Machine-learning estimates, not calculations

hafnium oxide (Pca2₁), iron–titanium defect pair (FeHf–TiHf) by ML-predicted HSE → pair binding energy for (Fe_Hf–Ti_Hf)′′′′ from Fe_Hf′′ + Ti_Hf′′ (> 0 is attractive) -0.47 eV